Estimated by a model fitted to DFT

{"compound": "Fm-3m ScB12(111) on Fm-3m LaMg3(111)", "method": "estimated r2SCAN+rVV10", "work of separation (WoS) [J m-2]": 4.24}
{"compound": "R32 Ni3Se2(10-11) on P42/mnm GeO2(100)", "method": "estimated r2SCAN+rVV10", "remark": "this method failed a lab check: work of separation", "work of separation (WoS) [J m-2]": 0.45}
{"compound": "F-43m InP(100) covered by I-42m Cu2CdSiTe4(001)", "method": "estimated r2SCAN+rVV10", "work of separation (WoS) [J m-2]": 1.34}
{"compound": "Fm-3m SnTe(100) covered by Fd-3m Y2Ti2O7(100)", "method": "estimated r2SCAN+rVV10", "work of separation (WoS) [J m-2]": 0.5}
{"compound": "Pnma MgB4(100) covered by R-3m Sb2Te3(0001)", "method": "estimated r2SCAN+rVV10", "work of separation (WoS) [J m-2]": 0.47}
{"compound": "Im-3m Cr(110) covered by Pm-3m NbO(100)", "method": "estimated r2SCAN+rVV10", "work of separation (WoS) [J m-2]": 3.55}
{"compound": "Pa-3 PtP2(100) on F-43m SiGe(110)", "method": "estimated r2SCAN+rVV10", "work of separation (WoS) [J m-2]": 2.41}
{"compound": "Ni(111) on SnO(001) (litharge structure)", "method": "estimated r2SCAN+rVV10", "remark": "this method failed a lab check: a work of adhesion's change between two substrates", "interfacial cleavage energy [J m-2]": 1.97}
{"compound": "P2_1/m TaSe3(10-2) covered by P6_3/mmc MnSb(10-10)", "method": "estimated r2SCAN+rVV10", "work of separation (WoS) [J m-2]": 0.5}
{"compound": "Pmn2_1 WTe2(001) covered by Fm-3m Ag(110)", "method": "estimated r2SCAN+rVV10", "work of separation (WoS) [J m-2]": 0.87}
{"compound": "Pm-3m CsAu(100) covered by Fm-3m Ag(111)", "method": "estimated r2SCAN+rVV10", "remark": "this method failed a lab check: work of separation", "work of separation (WoS) [J m-2]": 0.98}
{"compound": "Fm-3m Rb2O(111) covered by Fm-3m Rh(111)", "method": "estimated r2SCAN+rVV10", "remark": "this method failed a lab check: work of separation", "work of separation (WoS) [J m-2]": 0.72}